Surrogate-model predictions

cubic CoAl (110)/hexagonal Ru (0001) by ML-r2SCAN+rVV10 -> work of separation 4.61 J/m²
hexagonal ScB₂ (101̄1)/hexagonal YSi₂ (101̄1) by ML-r2SCAN+rVV10 -> work of separation 2.14 J/m²
cubic V₃Sb (111)/trigonal La₂O₃ (0001) by ML-r2SCAN+rVV10 (remark: this method failed a lab check: work of separation) -> work of separation 2.63 J/m²
B2 NdCd (100)/tetragonal Hf₂Si (211) by ML-r2SCAN+rVV10 -> work of separation 2.63 J/m²
α-Li₂O (111)/calcium ferrite-type SrIn₂O₄ (100) by ML-r2SCAN+rVV10 -> work of separation 1.65 J/m²
tetragonal Ca₄As₂O (001)/half-Heusler TmNiSb (100) by ML-r2SCAN+rVV10 -> work of separation 1.73 J/m²
tetragonal YSi₂ (001)/tetragonal Co₂B (101) by ML-r2SCAN+rVV10 -> work of separation 4.25 J/m²
Pnnm CuSe2(101) on F-43m InP(110) by ML-r2SCAN+rVV10 (remark: this method failed a lab check: work of separation) -> work of separation 0.58 J/m²
La (111) bonded to InTaO₄ (1̄11) (wolframite type) by ML-r2SCAN+rVV10 (remark: this method failed a lab check: a work of adhesion's change between two substrates) -> work of separation 2.91 J/m²
413 MAX phase AlTi₄N₃ (0001)/cubic YbHg (110) by ML-r2SCAN+rVV10 -> work of separation 2.87 J/m²
orthorhombic Ta₅B₆ (010)/hexagonal GaN (101̄0) by ML-r2SCAN+rVV10 (remark: this method failed a lab check: work of separation) -> work of separation 2.53 J/m²
orthorhombic NiSi (111)/cubic La (110) by ML-r2SCAN+rVV10 -> work of separation 2.92 J/m²
bct In (110)/B35 CoSn (202̄1) by ML-r2SCAN+rVV10 -> work of separation 1.78 J/m²
cubic KZnF₃ (110)/tetragonal ZnSnP₂ (110) by ML-r2SCAN+rVV10 -> work of separation 0.82 J/m²
hexagonal Li₃As (101̄0)/orthorhombic Sn₂S₃ (001) by ML-r2SCAN+rVV10 -> work of separation 0.62 J/m²
W5Si3-type V₅Si₃ (110)/cubic Si (110) by ML-r2SCAN+rVV10 (remark: this method failed a lab check: work of separation) -> work of separation 3.62 J/m²